According to ML-r2SCAN, Pt8Ni12FeRe2B6 (space group Fm-3m, #225) has a B0 of 254 GPa.

According to ML-r2SCAN, InMg11Zn (space group C2/m, #12) has a B0 of 42.8 GPa.